Machine-learning estimates, not calculations

According to surrogate HSE06 hybrid DFT, the Cl<sub>O</sub>–Be<sub>i</sub> complex in rhombohedral LAO (remark: shallow levels aren't counted) has a transition level above valence band (+3/+1) of 4.48 eV.